The numbers that follow are not calculations or measurements: all are machine-learned estimates of what the specified method would give. Some random noise has been added.

The ML-predicted HSE06 data give the pairing energy (neutral pair from neutral constituents, positive means attraction) for P on Ge's site next to interstitial Ta in zinc-blende SiGe (F-43m, an ordered alloy) as about 0.5 eV.
For a monovacancy with three Si and one C substituted in its first shell in diamond-cubic Ge (remark: all defects neutral), the cumulative binding energy expected from ML-predicted HSE06 is 0.0 eV.
Next is a B–Co defect pair (B_i–Co_i) in diamond cubic silicon, where ML-predicted HSE06 puts the Eb for neutral defects (energy released on pairing) at 1.9 eV.
Result for the vacancy-dopant cluster In2V in diamond cubic silicon after capturing Ni at an interstitial site (remark: all defects neutral), ML-predicted HSE06 level, interstitial trapping energy: 1.5 eV.
The total binding energy (fully separated minus clustered, neutral charge states throughout) obtained with ML-predicted HSE06 for a cluster of one B and three Mg substituted next to a vacancy in diamond cubic silicon is 5.3 eV.
